Surrogate-model predictions for known or invented materials (not simulated directly)

[ML-r2SCAN with HSE06 band edges] V3Pt/4H-SiC(000-1) stack (remark: this method failed a lab check): electron barrier = 1.24 eV
[ML-HSE06] Ba3 Lu2 O9 Tc1 (P-3m1): predicted band gap = 1.25 eV
[ML-r2SCAN] B3 C2 Li2 N1 (Cmcm): shear modulus = 117 GPa
[ML-GW (G0W0 from r2SCAN)] Ca1 Ge2 Mg1 O6 (R3): predicted band gap = 6.09 eV
[ML-r2SCAN and r2SCAN+rVV10] Ag10 Ba2 Ge5 S20 Sr3 (I222): static permittivity = 12.6
[ML-r2SCAN] Mg2MnBr6 (P-31m): predicted band gap = 3.71 eV
[ML-r2SCAN] Ca2 Pd2 Sc1 (P4/mbm): plasma frequency = 2.84 eV
[ML-r2SCAN+rVV10] Ac1 Bi21 Sb9 (Pmc21): predicted band gap = 0.00 eV
[ML-r2SCAN] Cu1 Ge1 Ru5 V3 (Pca21): plasma frequency = 2.55 eV
[ML-r2SCAN] K1 Na3 O12 Pa4 (Im-3): hole mass = 1.49 m_e
[an ML model of the study of adsorption in HSE06 (starting from r2SCAN's structures)] (10-14)-oriented Pa2 Pt3 Zr1 surface (P-3m1): adsorption energy of H by HSE06 = -0.73 eV
[ML-r2SCAN+rVV10] MgSiPt2 (I-42d): predicted band gap = 0.00 eV
[ML-r2SCAN] CsYCu2OI4 (Pmma): static permittivity = 8.2
[ML-r2SCAN] (101)-oriented S4 Sc8 Se3 surface (C2/m): surface energy = 0.66 J/m2
[ML-r2SCAN+D3] amorphous S0.39As0.23Ge0.23Sb0.15 (remark: a learned potential made the glass): predicted gap without tail states = 1.47 eV
[ML-r2SCAN with HSE06 band edges] molybdenum phosphide/Cd2SeTe(001) stack (remark: this method failed a lab check): electron barrier = 0.13 eV
[ML-r2SCAN] F6 Li1 Pb1 Tl1 (P312): energy of formation = -2.48 eV/atom
[ML-r2SCAN with HSE06 band edges] Ba1 Ge1 O9 Si3 (P-6c2), antisite Si on the Ge sublattice (SiGe) (remark: further charges may be stable): transition level above valence band (+1/0) = 0.81 eV
[ML-r2SCAN+rVV10 with HSE06 band edges] ZrW2(110) (Fd-3m)/copper germanium selenide (010) (Cc) stack (remark: this method failed a lab check): electron barrier = -0.05 eV
[ML-r2SCAN+rVV10 with HSE06 band edges] 1L tin disulfide in contact with PtTe (remark: this method failed a lab check): electron barrier = 0.26 eV
[ML-r2SCAN with hybrid band edges] a-Lu0.8La0.2O1.5–gallium nitride interface (remark: a learned potential made the glass; this method failed a lab check): electron barrier = 1.45 eV
[ML-r2SCAN+rVV10 with HSE06 band edges] R-3c NdAlO3(01-12) on P63mc GaN(11-20) (remark: 4f levels left out): valence offset (film less substrate) = -0.87 eV
[ML-HSE06] Cr2 Cu1 La1 O8 (P-1): static permittivity = 12.6
[ML-r2SCAN+rVV10] amorphous Ge38Sb8Se37Te17 (remark: a learned potential made the glass): formation energy = -0.07 eV/atom